{"formula": "tetragonal Ag1 Al1 Si1 Te4", "sg": "I-4", "xc": "ML-r2SCAN+rVV10", "hole effective mass mp* [m_0]": 0.62}
{"formula": "interface between Co(0001) and BaF2(111)", "xc": "ML-r2SCAN+rVV10 with HSE06 band edges", "φBn [eV]": 3.29}
{"formula": "monoclinic Ga2 Hg2 S3 Se1", "sg": "C2", "case": "Mg_Ga center", "xc": "ML-r2SCAN with HSE06 band edges", "remark": "further charges may be stable", "acceptor ionization energy (0/−) [eV]": 0.15}
{"formula": "CaZrO3–CaHfO3 heterointerface, pseudomorphic on KTaO3(001)", "xc": "an ML model of a dielectric-dependent hybrid with spin–orbit coupling", "remark": "this method failed a lab check", "conduction band offset ΔEc (positive if lower in the first layer) [eV]": 0.57}
{"formula": "amorphous Si70Bi20Sr10 oxynitride with 50% N", "xc": "ML-r2SCAN+rVV10", "remark": "a learned potential made the glass", "mass density [g cm⁻³]": 4.23}
{"formula": "CdZr on amorphous Al2O3", "xc": "ML-DFT-r2SCAN", "remark": "a learned potential made the glass", "unrelaxed work of separation [J/m2]": 1.13}
{"formula": "tetragonal Dy2 Mg2 O1(112) surface", "sg": "P4/mmm", "xc": "ML-r2SCAN+rVV10", "surface energy γ [J/m2]": 1.18}
{"formula": "SrNiSn", "sg": "P21/c", "xc": "ML-DFT-HSE06", "predicted band gap [eV]": 0.00}
{"formula": "P4_2/mnm MgF2(110) on a Fmmm Cs2P3(111) substrate", "xc": "ML-r2SCAN+rVV10 with HSE06 band edges", "valence band offset ΔEv (positive if lower in the substrate) [eV]": -7.25}
{"formula": "Si0.6La0.22Sr0.18Ox glass", "xc": "ML-r2SCAN+rVV10", "remark": "a learned potential made the glass", "mass density [g cm⁻³]": 3.83}
{"formula": "InxGa1−xAs (x = 0.8125)–InxAl1−xSb (x = 0.25) heterointerface, pseudomorphic on InP(001)", "xc": "ML-HSE06 with spin–orbit coupling", "remark": "this method failed a lab check", "conduction band offset ΔEc (positive if lower in the first layer) [eV]": 0.97}
{"formula": "C4H10HgS2", "sg": "C2/c", "case": "at 300 K", "xc": "ML-r2SCAN+rVV10", "isotopically pure κph [W/m·K]": 1.15}